Estimated by a model fitted to DFT

compound  theory  remark  work of separation [J/m²]
I4/mmm NbPd3(112) on R-3c Ga2O3(01-12)  ML-estimated r2SCAN+rVV10  this method failed a lab check: work of separation  2.47
CaF2(110) (fluorite structure) covered by Zn(0001)  ML-estimated r2SCAN+rVV10  this method failed a lab check: a work of adhesion's change between two substrates  0.48
Pnma Pd3B(110) on I41md NbAs(001)  ML-estimated r2SCAN+rVV10  -  4.09
cubic HfO2(111)/MnTe(0001)  ML-estimated r2SCAN+rVV10  -  0.27
P63/mmc BN(0001) on P42/mnm CoF2(100)  ML-estimated r2SCAN+rVV10  -  0.32
TaS3(10-2)/Mo3Ge(100)  ML-estimated r2SCAN+rVV10  -  2.34
BiSe2(100)/AlP(100)  ML-estimated r2SCAN+rVV10  -  1.17
InN(11-20)/KAuO2(010)  ML-estimated r2SCAN+rVV10  -  0.51
NiAl(110)/NiO(100)  ML-estimated r2SCAN+rVV10  this method failed a lab check: work of separation  1.38
Im-3m Li(111) on Fm-3m Na2Te(111)  ML-estimated r2SCAN+rVV10  this method failed a lab check: work of separation  0.6
Ru5Si3(100)/ScAl3(100)  ML-estimated r2SCAN+rVV10  -  4.29
Ti3Ge(110)/cubic GeTe(110)  ML-estimated r2SCAN+rVV10  this method failed a lab check: work of separation  1.83